Neural-network predictions (not simulated directly):

crystal, symmetry, case, method, result
A15 tungsten, -, dilute Pd dopant, ML-r²SCAN, E_sol relative to the pure solute element 0.66 eV
K3NaH4, P2_12_12_1, -, ML-r²SCAN, hole eff. mass 6.1 m0
Sn8Ge4Al6SbTe, Amm2, -, ML-r²SCAN, bulk modulus 53 GPa
Rh, Fm-3m, dilute Mn solute, ML-r²SCAN, E_sol relative to the pure solute element -0.84 eV